Output of a DFT surrogate for known or invented materials:

KBiMgTe3 (Cmcm), (010) surface
functional: ML-r2SCAN+rVV10
surface energy σ: 0.27 J/m2

Ba3Fe2O5 (Immm)
functional: ML-r2SCAN+U and HSE06
static k value: 17.2

Ag2SnTe2S (Cmc21), S vacancy
functional: ML-r2SCAN+rVV10 with HSE06 band edges
remark: further charges may be stable
(0/-) CTL above the VBM: 0.40 eV

Mo3Te2Se4 (C2/c)
functional: ML-r2SCAN+rVV10
lattice contribution to the thermal conductivity at 300 K (directional average, single isotope per element, r2SCAN + BTE): 21.9 W m-1 K-1